At the ML-r2SCAN+U level, Cu<sub>3</sub>GaV<sub>4</sub>O<sub>14</sub> [#1] shows a Poisson ratio of 0.308.